A fitted model's guesses for known or invented materials

Task: estimate the ML-r²SCAN+SOC result for monoclinic AgYSrS₃ in P2₁/m, monoclinic.
Answer: conduction band spin-splitting energy 0.0 meV

Q: What does ML-r²SCAN+SOC give for monoclinic Sr₄Al₂Ag₃H₁₈Ir₃ in C2, monoclinic?
A: The conduction band spin-splitting energy is 9.2 meV.

Task: estimate the ML-r²SCAN+SOC result for C11H18N2Ge in P-1.
Answer: conduction band spin-splitting energy 0.0 meV

Q: What does ML-r²SCAN+SOC give for Li3HPo in Pm-3m?
A: The conduction band spin-splitting energy is 0.0 meV.

Q: What does ML-r²SCAN+SOC give for tetragonal In₅AgS₄Se₄ in P4̄2m, tetragonal?
A: The conduction band spin-splitting energy is 0.0 meV.

Task: estimate the ML-r²SCAN+SOC result for tetragonal GaNi₂CuTe₄ in I4̄, tetragonal.
Answer: conduction band spin-splitting energy 0.3 meV

Task: estimate the ML-r²SCAN+SOC result for Sr6N2Te3 in R-3c.
Answer: conduction band spin-splitting energy 0.0 meV

Q: What does ML-r²SCAN+SOC give for Rb6NiSi2O8 in P-1?
A: The conduction band spin-splitting energy is 0.0 meV.